Estimates for ideal, clean interfaces

TmAu(111) with a SrSn(010) overlayer was studied in ML-estimated r2SCAN+rVV10, where its work of separation per unit area equals 1.4 J m⁻².
BaMg2P2(10-11) with a rhombohedral Al2O3(01-12) overlayer was studied in ML-estimated r2SCAN+rVV10, where its work of separation per unit area equals 0.8 J m⁻².